Surrogate-model predictions

crystal & symmetry & system & method & remark & result \\
\hline
rutile GeO2 & - & Ti replacing a Ge atom paired with an extra, interstitial Mn atom & ML-predicted HSE06 & - & binding energy associated with Ti_Ge(0) + Mn_i(+4) → Ti_Ge–Mn_i(+4) 0.17 eV \\
InP & - & +2 state of Pt(i), zinc-blende & ML-predicted r2SCAN & - & migration barrier 1.09 eV \\
ZnO & - & mobile interstitial I [+1], wurtzite & ML-predicted r2SCAN & - & migration enthalpy 0.6 eV \\
Sc2O3 & - & S(i), q = -2, bixbyite & ML-r2SCAN & - & kinetic barrier to long-range diffusion 1.88 eV \\
monoclinic ZrO2 & - & S at a site normally held by O immediately neighbouring a vacancy left by a missing O atom & ML-estimated HSE06 & shallow levels aren't counted & location of ε(+2/+1) above the valence band edge 4.14 eV \\
4H-SiC & - & O substituting C and migrating via a C vacancy in the -1 charge state & ML-estimated r2SCAN & - & kinetic barrier to long-range diffusion 3.53 eV \\
cubic ZnS & - & complex of silver at a zinc site and oxygen replacing a sulfur atom & ML-HSE06 & - & association energy for Ag_Zn(-1) + O_S(0) → Ag_Zn–O_S(-1) 0.44 eV \\
tetragonal SrTiO3 & I4/mcm & Hf replacing a Ti atom next to a Sr vacancy & ML-predicted HSE06 & - & pair binding energy (Hf_Ti(0) + v_Sr(-2) → Hf_Ti–v_Sr(-2)) -0.17 eV \\
fluorite CaF2 & - & Ga_int in the +1 charge state & ML-predicted r2SCAN & - & migration barrier 1.11 eV \\
HfSiO4 & I41/amd & Al_Si substitution next to a Ge_Hf substitution & surrogate HSE06 & - & binding energy of the neutral pair 0.59 eV \\
wurtzite GaN & - & 1NN complex of the Be_i defect with one Be atom in an interstitial position & estimated HSE06 & - & binding energy (positive if they attract) (Be_i(+2) + Be_i(+2) → Be_i–Be_i(+4)) -1.53 eV \\
HfZrO4 & Pc & 1NN complex of the Zr monovacancy with In at a site normally held by Hf, an ordered alloy & ML-estimated HSE06 & shallow levels aren't counted & -3/-5 charge-state transition energy above the VBM 2.18 eV \\